These calculated values have been blurred a little, so none is exact.

In the case of Cl on S's site next to Mo on W's site in 2H-WS2 (P63/mmc), the lowest energy found relative to the nearest pair (charge +1, 4.6 Å apart) from approximate r²SCAN is 0.09 eV.
Our approximate HSE estimate of the binding energy (positive if they attract) (Al_Ti(-1) + Y_Ti(+1) → Al_Ti–Y_Ti(0)) for Al on Ti's site next to Y on Ti's site in anatase TiO2 (I41/amd) (remark: the host may rearrange around Y_Ti(+1)) is 0.35 eV.
In approximate HSE06 + spin-orbit coupling, the hole barrier from the first layer into the second associated with the interface of GaP with In₀.₀₆₂₅Al₀.₉₃₇₅As₀.₅₆₂₅P₀.₄₃₇₅, coherently strained to (001)-oriented GaP is 0.02 eV.
Modelling the oxygen interstitial defect at the interface formed by Si₀.₅Ge₀.₅ on the (001) face of silicon (1.69×10¹⁴ atoms/cm²) (remark: the alloy is an ordered stand-in) with approximate r²SCAN, one finds that the segregation energy (from the interior of Si) is about -0.11 eV.
The transition level above valence band (+1/0) obtained with approximate HSE for the Fᵢ–Na_Ca complex in α-CaF₂ is 1.0 eV.
Evaluating the metastable transition level above valence band (-2/-3) for the point defect Va_La in hexagonal La₂O₃ (#164) with approximate PBE0 gives about 1.3 eV.
When the Si₀.₅Ge₀.₅/Si(110) heterojunction with Ga on an interfacial Ge or Si site (1.19×10¹⁴ atoms/cm²) (remark: the alloy is an ordered stand-in) is treated with approximate r²SCAN, the energy relative to the main interface site (in place of Si, in the third atomic layer of Si) is about 0.21 eV.
In approximate HSE, the transition level above valence band (-2/-3) associated with the Va_O–Sr_Hf complex in monoclinic HfO₂ (remark: at or just beyond a band edge in HSE06) is about 5.35 eV.
For K(110) on Ta₂C(0001), the work of separation at the approximate r2SCAN+rVV10 level of theory is about 1.32 J/m².
Property: segregation energy at the deepest site; system: Mg in hcp Co at 800 K; approximate r²SCAN value: about -0.84 eV.
Evaluating the metastable transition level below conduction band (0/-1) for the point defect Hᵢ in GaN with approximate HSE gives 1.47 eV.
